Rough figures, taken from calculations and perturbed at random.

The approximate r²SCAN (VASP, relaxed) value of the change in electron barrier height (ΔΦ_B,n) for S for Si in plane 4 (site 8, with 4 Si as neighbours) at a contact of amorphous Ti0.50Si0.50 on Si, wide sample 7 is about -0.39 eV.
System: the selenium interstitial at site 3 (2 Hf and 5 Si neighbours) in an amorphous Hf₀.₅₀Si₀.₅₀ contact layer on silicon (sample 4); functional: approximate HSE06 + spin-orbit coupling; change in electron barrier height (ΔΦ_B,n): about -0.12 eV.
Density functional theory with approximate r²SCAN (VASP, relaxed) puts the change in electron barrier height (ΔΦ_B,n) for the Se-doped a-Ti₀.₅₀(Si,Ge)0.50/Si₀.₅Ge₀.₅ contact (sample 2, dopant on Ge site 4 in plane 4, with 3 Ge and 1 Si neighbors) at -0.2 eV.
In the case of P for Ge in the film (site 6, with 3 Ti, 1 Ge and 2 Si as neighbours) at a contact of amorphous Ti0.33(Si,Ge)0.67 on Si0.5Ge0.5, sample 3, the change in electron barrier height (ΔΦ_B,n) from approximate r²SCAN (VASP, relaxed) is about 0.05 eV.
The predicted change in electron barrier height (ΔΦ_B,n) for sample 9 of silicon contacted by amorphous Ti₀.₅₀Si₀.₅₀ with the Si atom at site 4 of plane 2 (adjacent to 2 Ti and 4 Si) replaced by Sb, using approximate r²SCAN (VASP, relaxed, spin orbit: False), is 0.12 eV.
If you need the change in electron barrier height (ΔΦ_B,n) for wide sample 5 of the Si/amorphous Ti₀.₅₀Si₀.₅₀ junction with Si replaced by Se at site 6 of the film (coordination shell of 4 Ti and 2 Si), approximate r²SCAN (VASP, relaxed) gives about 0.13 eV.
